Values estimated by a neural network for possibly hypothetical materials.

Q: What does ML-r2SCAN+rVV10 with HSE06 band edges give for ZnAl₂O₄ (001) with a TiAl (101) overlayer?
A: The φBn is 1.87 eV.

Q: What does ML-hybrid DFT (HSE06) give for a K-for-Ba substitution in barium oxide (BaO) [Pbcm] (remark: further charges may be stable)?
A: The (0/−) charge transition level above the VBM is 0.32 eV.